Machine-learning estimates, not calculations

{"compound": "trigonal Sb2Te(0001) deposited on cubic FeNi3(111)", "method": "surrogate r2SCAN+rVV10", "work of separation [J/m²]": 1.76}
{"compound": "I-42d AgGaS2(110) on P42/mnm ZnF2(110)", "method": "surrogate r2SCAN+rVV10", "work of separation [J/m²]": 0.64}
{"compound": "P-3m1 MgCl2(0001) on I-42d CuBSe2(110)", "method": "surrogate r2SCAN+rVV10", "work of separation [J/m²]": 0.17}
{"compound": "cubic BaO(100) deposited on monoclinic AlNbO4(001)", "method": "surrogate r2SCAN+rVV10", "work of separation [J/m²]": 0.86}
{"compound": "tetragonal Nb5Se4(100) deposited on tetragonal MoSi2(101)", "method": "surrogate r2SCAN+rVV10", "work of separation [J/m²]": 1.11}
{"compound": "hexagonal Nb5N6(10-10) deposited on cubic TiIr3(100)", "method": "surrogate r2SCAN+rVV10", "work of separation [J/m²]": 4.73}
{"compound": "Fd-3m LuIr2(111) on P63/mmc Cd(0001)", "method": "surrogate r2SCAN+rVV10", "work of separation [J/m²]": 2.54}
{"compound": "tetragonal TiAl(001) deposited on cubic MnS(100)", "method": "surrogate r2SCAN+rVV10", "remark": "this method failed a lab check: work of separation", "work of separation [J/m²]": 2.66}
{"compound": "P6/mmm LaGa2(10-12) on Pnma LaYO3(100)", "method": "surrogate r2SCAN+rVV10", "remark": "this method failed a lab check: work of separation", "work of separation [J/m²]": 1.16}
{"compound": "cubic Rb2PtCl6(111) deposited on monoclinic V2O5(001)", "method": "surrogate r2SCAN+rVV10", "work of separation [J/m²]": 0.18}
{"compound": "orthorhombic LiC(011) deposited on cubic C(100)", "method": "surrogate r2SCAN+rVV10", "work of separation [J/m²]": 1.47}
{"compound": "hexagonal NbAu2(10-10) deposited on pyrochlore Bi2Ru2O7(111)", "method": "surrogate r2SCAN+rVV10", "work of separation [J/m²]": 4.13}
{"compound": "cubic Ca(111) deposited on cubic YZn(100)", "method": "surrogate r2SCAN+rVV10", "work of separation [J/m²]": 1.85}
{"compound": "I41md NbP(103) on P6/mmm YGa2(0001)", "method": "surrogate r2SCAN+rVV10", "work of separation [J/m²]": 2.87}
{"compound": "cubic TbHg(110) deposited on bcc Cs(100)", "method": "surrogate r2SCAN+rVV10", "work of separation [J/m²]": 0.65}
{"compound": "tetragonal ZrSiS(001) deposited on rhombohedral RbYS2(0001)", "method": "surrogate r2SCAN+rVV10", "remark": "this method failed a lab check: work of separation", "work of separation [J/m²]": 0.26}